Rough figures, taken from calculations and perturbed at random

Compound & Symmetry & System & Theory & Remark & Result \\
\hline
HfZrO4 & Pc & 1NN complex of Sc at a site normally held by Hf with the Al-on-Zr substitution, an ordered alloy & approximate HSE06 & Al_Zr–Sc_Hf(+2) can rearrange into a lower defect; the host may rearrange around Al_Zr–Sc_Hf(+2); Al_Zr–Sc_Hf can rearrange into a lower defect; the host may rearrange around Al_Zr(+1); the host may rearrange around Sc_Hf(+1) & binding energy (positive if they attract) (Fermi level at the host's own trapped hole's level) 0.71 eV \\
wurtzite GaN & P63mc & nearest-neighbor pair of cadmium at a gallium site and an Al_Ga substitution & approximate HSE06 & - & E_B (neutral) 0.53 eV \\
zinc-blende GaAs & - & single O atom replacing As immediately neighbouring the Se_As substitutional defect & approximate HSE06 & the host may rearrange around O_As–Se_As(0); the host may rearrange around O_As(-1) & binding energy (positive if they attract) (O_As(-1) + Se_As(+1) → O_As–Se_As(0)) 0.85 eV \\
cubic Sc2O3 & Ia-3 & aluminum atom occupying a scandium site beside aluminum in place of one scandium atom & approximate HSE06 & - & binding energy at E_F = mid-gap 0.1 eV \\
α-Al2O3 & - & complex of a Ge atom occupying an Al site and a Ge atom occupying an Al site & approximate HSE06 & - & neutral binding energy 1.35 eV \\
GaP & F-43m & W atom at an interstitial site with charge 0, zinc-blende & approximate r2SCAN & If the spin changes on the way, to 2 unpaired electrons, the barrier in r2SCAN in the smaller cell could be as low as 2.00 eV; If the spin changes on the way, to 4 unpaired electrons, the barrier in r2SCAN could be as low as 1.76 eV; If the spin changes on the way, to 4 unpaired electrons, the barrier in HSE06 could be as low as 1.84 eV & rate-limiting migration barrier (in all three dimensions) 2.15 eV \\
zircon-type HfSiO4 & - & nearest-neighbour pair of the Y_Hf substitutional defect and P at a site normally held by Si & approximate HSE06 & - & 0/-2 level below the conduction band minimum 1.49 eV \\
α-quartz SiO2 & - & nearest-neighbour configuration of S occupying one O site and substitutional Ga on the Si site & approximate HSE06 & Ga_Si–S_O(+3) has rearranged away from the named sites; Ga_Si–S_O(+3) may not be converged & transition level above valence band (+3/+2) 1.32 eV \\